Machine-learning estimates, not calculations

With surrogate HSE, we obtain for Mg on Hf's site next to interstitial Na in HfO2 in Pca21 a complex binding energy (neutral defects, > 0 is attractive) of 5.21 eV. With ML-predicted HSE, we obtain for tin incorporated on the aluminum sublattice neighboring the vanadium interstitial in theta-Al2O3 a complex binding energy (Sn_{Al}^{•} + vanadium_{i}^{••} ⇌ (Sn_{Al}-vanadium_{i})^{•••}, > 0 is attractive) of -1.12 eV. Calculations on indium incorporated on the hafnium sublattice neighboring lanthanum incorporated on the hafnium sublattice in HfZrO4 in No. 7 (modeled as an ordered alloy) with ML-estimated HSE yield a complex binding energy (neutral defects, > 0 is attractive) of 0.93 eV. Calculations on selenium incorporated on the oxygen sublattice neighboring an oxygen vacancy defect in α-quartz SiO2 with ML-HSE yield a complex binding energy (Se_{O}^{×} + Vac_{O}^{×} ⇌ (Se_{O}-Vac_{O})^{×}, > 0 is attractive) of 0.64 eV. With ML-predicted HSE, we obtain for molybdenum incorporated on the indium sublattice neighboring titanium incorporated on the indium sublattice in cubic In2O3 a complex binding energy (Fermi level in the middle of the gap, > 0 is attractive) of -0.76 eV. Calculations on antimony incorporated on the gallium sublattice neighboring a native gallium interstitial in GaN with ML-HSE yield a complex binding energy (neutral defects, > 0 is attractive) of 0.28 eV. Calculations on boron incorporated on the aluminum sublattice neighboring phosphorus incorporated on the aluminum sublattice in AlN with ML-estimated HSE yield a complex binding energy (B_{Al}^{×} + P_{Al}^{×} ⇌ (B_{Al}-P_{Al})^{×}, > 0 is attractive) of 0.72 eV. Calculations on silicon incorporated on the oxygen sublattice neighboring the chlorine interstitial in A-La2O3 with ML-predicted HSE yield a complex binding energy (Si_{O}^{×} + Cl_{i}′ ⇌ (Si_{O}-Cl_{i})′, > 0 is attractive) of 1.09 eV. With ML-predicted HSE, we obtain for tin incorporated on the silicon sublattice neighboring tungsten incorporated on the hafnium sublattice in zircon-type HfSiO4 a complex binding energy (Fermi level at the conduction band minimum, > 0 is attractive) of -1.33 eV. With ML-HSE, we obtain for strontium incorporated on the zirconium sublattice neighboring tungsten incorporated on the zirconium sublattice in m-ZrO2 a complex binding energy (Sr_{Zr}′′ + W_{Zr}^{×} ⇌ (Sr_{Zr}-W_{Zr})′′, > 0 is attractive) of 0.18 eV. Calculations on La on Ga's site next to a vacancy of P in zinc-blende GaP in F-43m with estimated HSE yield a complex binding energy (La_{Ga}^{×} + Vac_{P}^{•} ⇌ (La_{Ga}-Vac_{P})^{•}, > 0 is attractive) of 1.19 eV. With ML-estimated HSE, we obtain for yttrium incorporated on the zinc sublattice neighboring the sodium interstitial in ZnO a complex binding energy (Fermi level at the conduction band minimum, > 0 is attractive) of -0.45 eV. With surrogate HSE, we obtain for gallium incorporated on the silicon sublattice neighboring the copper interstitial in sinoite (Si2N2O) a complex binding energy (Ga_{Si}′ + Cu_{i}′ ⇌ (Ga_{Si}-Cu_{i})′′, > 0 is attractive) of -0.28 eV. Calculations on antimony incorporated on the indium sublattice neighboring scandium incorporated on the zinc sublattice in InGaZnO4 in No. 10 (modeled as an ordered alloy) with ML-HSE yield a complex binding energy (Fermi level at the valence band maximum, > 0 is attractive) of -0.52 eV. Calculations on lithium incorporated on the boron sublattice neighboring a boron vacancy defect in cubic BN with surrogate HSE yield a complex binding energy (Fermi level at the valence band maximum, > 0 is attractive) of 2.33 eV. Calculations on indium incorporated on the magnesium sublattice neighboring sodium incorporated on the magnesium sublattice in MgO with ML-predicted HSE yield a complex binding energy (In_{Mg}^{×} + Na_{Mg}′ ⇌ (In_{Mg}-Na_{Mg})′, > 0 is attractive) of -0.02 eV.